ML-r²SCAN+rVV10 with HSE06 band edges gives tetragonal InBi(102)/tetragonal Sr4As2O(001) (remark: this method failed a lab check) an electron Schottky barrier of 0.83 eV.
ML-r²SCAN+rVV10 gives tetragonal BaHBr(001)/orthorhombic Rb2ZnCl4(001) (remark: this method failed a lab check) a W_sep of 0.25 J/m².
ML-r2SCAN gives Ga1 La1 Mo1 O6 in Pna2_1, orthorhombic an average LTC at 300 K excluding isotope scattering, from r2SCAN Boltzmann transport calculations of 3.18 W/(m K).
ML-r2SCAN gives Ba7 Ga1 Na2 O29 P6 Ru2 in P-1, triclinic a static εr of 10.7.